# Predictions of a model fitted to DFT for possibly hypothetical materials

When the AlxGa1−xAs (x = 0.1875)/InxAl1−xP (x = 0.8125) heterojunction on GaAs(001) is calculated with ML-HSE06 + spin-orbit coupling (remark: this method failed a lab check), the hole barrier from the first layer into the second is 0.4 eV.
When orthorhombic palladium monosilicide (101) deposited on cubic potassium hexachloroplatinate (110) is calculated with ML-r2SCAN+rVV10 with HSE06 band edges (remark: this method failed a lab check), the electron barrier is 0.5 eV.
We ran ML-r2SCAN on monoclinic WRhPt6 (C2/m, no. 12) and found that its plasma frequency is 3.8 eV.
We ran an ML model of a dielectric-dependent hybrid + spin-orbit coupling on the potassium tantalate/Sr0.5Pb0.5Zr0.75Ti0.25O3 heterojunction on KNbO3(001) (remark: this method failed a lab check) and found that its hole barrier from the first layer into the second is -1.1 eV.
When Ti5RuSb3 (P63/mcm) is calculated with ML-r2SCAN, the plasma frequency is 2.4 eV.
We ran ML-r2SCAN+rVV10 on a film of nickel (111) on TiAl-terminated antiperovskite-structured Ti3AlN (001) (remark: this method failed a lab check) and found that its work of separation is 4.2 J/m².
When an orthorhombic YGe3 (010)/tetragonal Ba2ZrO4 (001) stack is calculated with ML-r2SCAN+rVV10 (remark: this method failed a lab check), the work of separation is 1.3 J/m².
When the (110) surface of Ti8Nb9Bi3Ir4 (Cm) is calculated with ML-PBEsol, the work function is 3.9 eV.